Estimates, from a fitted model

Each compound, then its ML-estimated band gap E_g [eV]
Na<sub>3</sub>VO<sub>4</sub> (sodium orthovanadate) | 3.67
S<sub>3</sub>Te | 1.99
K5Sb3V6O30Cl2 | 2.58
Al<sub>5</sub>Ge(PbS<sub>3</sub>)<sub>4</sub> | 2.44
Ga<sub>1.8</sub>Sb<sub>0.2</sub>Te<sub>0.15</sub> | 0.81
LiMgP<sub>0.92</sub>As<sub>0.08</sub> | 2.06
ordered CsIn<sub>0.5</sub>Ga<sub>0.5</sub>S<sub>2</sub> | 3.50
KLu2BiS5 | 1.74